Properties predicted by machine learning for materials that may not exist (not calculations).

Calculations on S vacancy in SnS2 (P42/mnm) (in the growth that favours it most) with ML-r2SCAN with HSE06 band edges (remark: further charges may be stable) yield a formation energy E_f of the defect with charge +2 for a Fermi level at the top of the valence band of -1.11 eV.
Calculations on Ca on Ag's site in Ca2AgBiS4 (Fmm2) (in the growth that favours it most) with ML-r2SCAN with HSE06 band edges (remark: further charges may be stable) yield a formation energy E_f of the defect with charge +2 for a Fermi level at the top of the valence band of -0.29 eV.
Calculations on the lutetium self-interstitial (Lu(i)) in tetragonal LuNbO4 (I41/a, tetragonal) (optimal growth conditions for forming the defect) with ML-r2SCAN with HSE06 band edges (remark: further charges may be stable) yield a formation energy E_f of the defect with charge +2 for a Fermi level at the top of the valence band of -1.91 eV.
With ML-r2SCAN with HSE06 band edges, we obtain for the phosphorus self-interstitial (P(i)) in tetragonal CdSnP2 (I-42d, tetragonal) (optimal growth conditions for forming the defect) (remark: further charges may be stable) a formation energy E_f of the defect with charge +2 for a Fermi level at the top of the valence band of 1.96 eV.
With ML-r2SCAN+rVV10 with HSE06 band edges, we obtain for a nitrogen atom occupying a sulfur lattice site (N(S)) in orthorhombic Bi2S3 (Pnma, orthorhombic) (optimal growth conditions for forming the defect) (remark: further charges may be stable) a formation energy E_f of the defect with charge +2 for a Fermi level at the top of the valence band of 1.34 eV.
Calculations on the barium vacancy (V(Ba)) in triclinic BaY2Si3O10 (P-1, triclinic) (optimal growth conditions for forming the defect) with ML-r2SCAN with HSE06 band edges (remark: further charges may be stable) yield a formation energy E_f of the defect with charge +2 for a Fermi level at the top of the valence band of 3.17 eV.
Calculations on a magnesium-on-cadmium antisite defect (Mg(Cd)) in tetragonal Mg3CdTe4 (P-4m2, tetragonal) (optimal growth conditions for forming the defect) with ML-r2SCAN+rVV10 with HSE06 band edges (remark: further charges may be stable) yield a formation energy E_f of the defect with charge +2 for a Fermi level at the top of the valence band of 0.79 eV.
With ML-r2SCAN with HSE06 band edges, we obtain for the titanium vacancy (V(Ti)) in hexagonal Ti3N4 (P63/m, hexagonal) (optimal growth conditions for forming the defect) (remark: further charges may be stable) a formation energy E_f of the defect with charge +2 for a Fermi level at the top of the valence band of 4.35 eV.